Surrogate-model predictions

Si2N2O (Cmc21), In on Si's site next to Si on N's site
functional: ML-predicted HSE06
remark: shallow levels aren't counted
ε(+1/0) − Ev: 2.19 eV

hafnium oxide (HfO₂) (Pca2₁), Sr on the Hf site neighboring an interstitial Co atom
functional: ML-HSE06
remark: shallow levels aren't counted
ε(+3/+1) − Ev: 0.62 eV

baddeleyite (zirconia), Na on the Zr site neighboring Zn on the Zr site
functional: ML-estimated HSE06
remark: shallow levels aren't counted
ε(-3/-5) − Ev: 2.38 eV

4H-silicon carbide (P6₃mc), vanadium on the Si site neighboring vanadium on the Si site
functional: ML-estimated HSE06
Eb for vanadium_Si′ + vanadium_Si× ⇌ (vanadium_Si–vanadium_Si)′ (positive means attraction): 0.41 eV

zinc telluride (ZnTe), Cl on the Te site neighboring Hf on the Zn site
functional: estimated HSE06
remark: shallow levels aren't counted
ε(+1/-1) − Ev: 1.76 eV

hexagonal lanthanum oxide, Ga on the La site neighboring an interstitial N atom
functional: surrogate HSE06
Eb for Ga_La′′ + Nᵢ′ ⇌ (Ga_La–Nᵢ)′′′ (positive means attraction): 0.34 eV

cubic boron arsenide, Ga on the As site neighboring Si on the As site
functional: ML-HSE06
Eb for Ga_As′′ + Si_As′ ⇌ (Ga_As–Si_As)′′′ (positive means attraction): -0.97 eV

rutile titanium dioxide (P4₂/mnm), S on the O site neighboring Zn on the Ti site
functional: ML-predicted HSE06
remark: shallow levels aren't counted
ε(+7/+6) − Ev: 0.01 eV

In2O3 (Ia-3), Pd migration by the interstitial mechanism, bixbyite, charge +3
functional: ML-predicted r²SCAN
migration barrier: 1.22 eV

diamond-cubic Ge (Fd-3m), C on Ge's site next to K on Ge's site
functional: ML-HSE06
Eb for C_Ge× + K_Ge• ⇌ (C_Ge–K_Ge)• (positive means attraction): 1.2 eV

zinc oxide (ZnO), Be on the Zn site neighboring an interstitial Cl atom
functional: ML-estimated HSE06
Eb for Be_Zn× + Clᵢ• ⇌ (Be_Zn–Clᵢ)• (positive means attraction): 0.58 eV

carbon (C) (Fd-3m), interstitial Cr atom neighboring an interstitial Ni atom
functional: ML-estimated HSE06
remark: shallow levels aren't counted
ε(+1/0) − Ev: 3.14 eV

α-alumina, Be on the Al site neighboring Y on the Al site
functional: estimated HSE06
Eb for neutral pair from neutral constituents (positive means attraction): 0.51 eV

gallium arsenide (GaAs), Si on the As site neighboring Te on the As site
functional: estimated HSE06
Eb for n-type limit, EF = Ec (positive means attraction): 0.28 eV

tetragonal strontium titanate, Ca on the Sr site neighboring Mg on the Ti site
functional: ML-HSE06
Eb for neutral pair from neutral constituents (positive means attraction): 0.07 eV

aluminum arsenide (AlAs), Sc on the Al site neighboring an interstitial Ni atom
functional: ML-predicted HSE06
Eb for Sc_Al× + Niᵢ× ⇌ (Sc_Al–Niᵢ)× (positive means attraction): 0.21 eV

diamond cubic Si (Fd-3m), interstitial Be next to interstitial vanadium (V, which isn't a vacancy)
functional: estimated HSE06
remark: shallow levels aren't counted
ε(+2/+1) − Ev: 0.09 eV

2H-tungsten diselenide, interstitial N atom neighboring an interstitial Na atom
functional: ML-estimated HSE06
Eb for neutral pair from neutral constituents (positive means attraction): 1.35 eV

cubic yttrium oxide, Sn on the Y site neighboring Zn on the Y site
functional: ML-predicted HSE06
remark: shallow levels aren't counted
ε(+2/+1) − Ev: 0.68 eV

zircon-type ZrSiO₄, Va_O-mediated Cl_O diffusion, 1+ charge state
functional: ML-estimated HSE06
migration barrier: 4.23 eV

Ti (P63/mmc), Cd migration by the vacancy mechanism, hcp, on Ti's site, paired with a vacancy of Ti
functional: ML-r²SCAN
migration barrier: 0.76 eV

HfZrO4 (Pc), Si on Zr's site next to Te on O's site, an ordered alloy
functional: surrogate HSE06
Eb for Si_Zr× + Te_O× ⇌ (Si_Zr–Te_O)× (positive means attraction): 1.79 eV

gallium nitride (GaN), interstitial Be atom neighboring an interstitial Li atom
functional: estimated HSE06
Eb for neutral pair from neutral constituents (positive means attraction): -0.13 eV

2H-molybdenum disulfide (P6₃/mmc), Cl on the S site neighboring In on the Mo site
functional: ML-HSE06
Eb for neutral pair from neutral constituents (positive means attraction): 1.79 eV